According to ML-r2SCAN+rVV10 with HSE06 band edges, Cu(111) on YPO4(100) (zircon structure) has a Schottky barrier Φn of 3.64 eV.

At the ML-r2SCAN+rVV10 with HSE06 band edges level, Ni(111)/La-ended X1 oxyorthosilicate-structured La2SiO5(010) shows a Schottky barrier Φn of 2.52 eV.

At the ML-r2SCAN+rVV10 with HSE06 band edges level, Pt(001) on CaO(110) (rock salt structure) shows a Schottky barrier Φn of 2.71 eV.

At the ML-r2SCAN+rVV10 with HSE06 band edges level, CuAu(101)/orthorhombic perovskite-structured CaTiO3(001) shows a Schottky barrier Φn of 0.49 eV.

At the ML-r2SCAN+rVV10 with HSE06 band edges level, Fe(110) on LiAlO2(100) (γ-LiAlO2 structure) shows a Schottky barrier Φn of 2.34 eV.

At the ML-r2SCAN+rVV10 with HSE06 band edges level, Al(111)/ilmenite-structured MgTiO3(0001) shows a Schottky barrier Φn of 0.86 eV.

According to ML-r2SCAN+rVV10 with HSE06 band edges, Ru(0001) on KTaO3(110) (cubic perovskite structure) has a Schottky barrier Φn of -0.07 eV.

According to ML-r2SCAN+rVV10 with HSE06 band edges, Pt(111)/Ca-ended orthorhombic perovskite-structured CaTiO3(010) has a Schottky barrier Φn of 1.74 eV.

According to ML-r2SCAN+rVV10 with HSE06 band edges, Os(0001)/wurtzite-structured ZnO(11−20) has a Schottky barrier Φn of 0.21 eV.

According to ML-r2SCAN+rVV10 with HSE06 band edges, Pb(111) on Li2CO3(001) (zabuyelite structure) has a Schottky barrier Φn of 3.43 eV.

At the ML-r2SCAN+rVV10 with HSE06 band edges level, Ni(111)/pseudobrookite-structured Ta3N5(110) shows a Schottky barrier Φn of 0.51 eV.

According to ML-r2SCAN+rVV10 with HSE06 band edges, Fe(110) on LaOBr(001) (matlockite structure) has a Schottky barrier Φn of 1.29 eV.

According to ML-r2SCAN+rVV10 with HSE06 band edges, Au(111) on Sr-ended SrHfO3(010) (orthorhombic perovskite structure) has a Schottky barrier Φn of 3.70 eV.

According to ML-r2SCAN+rVV10 with HSE06 band edges, Ni(001) on Ta2O5(110) (B-type pentoxide structure) has a Schottky barrier Φn of 1.72 eV.

According to ML-r2SCAN+rVV10 with HSE06 band edges, Ir(111)/shcherbinaite-structured V2O5(001) has a Schottky barrier Φn of 0.47 eV.

According to ML-r2SCAN+rVV10 with HSE06 band edges, RuAl(110)/B-type pentoxide-structured Ta2O5(100) has a Schottky barrier Φn of 1.03 eV.

According to ML-r2SCAN+rVV10 with HSE06 band edges, Pb(111)/GeO2(0001) (quartz type) has a Schottky barrier Φn of 0.19 eV.

According to ML-r2SCAN+rVV10 with HSE06 band edges, CoAl(110)/β-YF3-structured YF3(001) has a Schottky barrier Φn of 3.98 eV.

At the ML-r2SCAN+rVV10 with HSE06 band edges level, Mg(0001)/TiO2(101) (anatase type) shows a Schottky barrier Φn of 0.01 eV.

According to ML-r2SCAN+rVV10 with HSE06 band edges, Pt3Sn(111)/spinel-structured ZnGa2O4(001) has a Schottky barrier Φn of 1.52 eV.

According to ML-r2SCAN+rVV10 with HSE06 band edges, Ir(001)/Ti-ended orthorhombic perovskite-structured CaTiO3(010) has a Schottky barrier Φn of 0.92 eV.

At the ML-r2SCAN+rVV10 with HSE06 band edges level, Al3Sc(111)/fluorite-structured SrF2(110) shows a Schottky barrier Φn of 2.89 eV.

According to ML-r2SCAN+rVV10 with HSE06 band edges, Re(0001) on Ga2O3(100) (β-gallia structure) has a Schottky barrier Φn of 0.49 eV.

At the ML-r2SCAN+rVV10 with HSE06 band edges level, W(110)/Sr-ended orthorhombic perovskite-structured SrSnO3(010) shows a Schottky barrier Φn of -0.17 eV.